Approximate values from a learned model for possibly hypothetical materials (not simulated directly)

formula, space group, system, method, formation energy [eV]
Cr5Ta3N4, P4mm, "neutral Cr vacancy, Cr-rich", ML-DFT-r2SCAN, 0.91
SnHgMoSe2S, P21, "neutral Se vacancy, Se-rich", ML-r2SCAN+rVV10, 2.38
Na2MgGeSe4, I-42m, "neutral Na vacancy, Na-rich", ML-r2SCAN+rVV10, 2.93
ordered CaHg0.5Cd0.5S2, No. 121, "neutral sulfur vacancy, S-rich", ML-DFT-r2SCAN, 2.25
In5Mo6O19, No. 150, "neutral oxygen vacancy, O-rich", ML-DFT-r2SCAN, 4.12
TiCo, No. 221, "neutral cobalt vacancy, Co-rich", ML-DFT-r2SCAN, 1.86
GeZr4N6, Cmcm, "neutral N vacancy, N-rich", ML-DFT-r2SCAN, 2.09
Ni5Ge2, C2/c, "neutral Ni vacancy, Ni-rich", ML-DFT-r2SCAN, 0.50